Predictions of a model fitted to DFT (not first-principles results):

Formula & Symmetry & Theory & Result \\
\hline
TaMn$_9$Cu$_2$Pd$_3$Ru$_3$ & #65 & ML-DFT (r2SCAN) & 33 component of the elastic stiffness tensor in Voigt notation 224 GPa \\
BiAsWO$_6$ & #9 & ML-r²SCAN+U & Debye temperature 302 K \\
CuNi6CoO8 & P4/mmm & ML-r²SCAN+U & A$_U$ 0.194 \\
ThO2 & Pm & ML-DFT (r2SCAN) & m$_h$* (DOS) 3.61 mₑ \\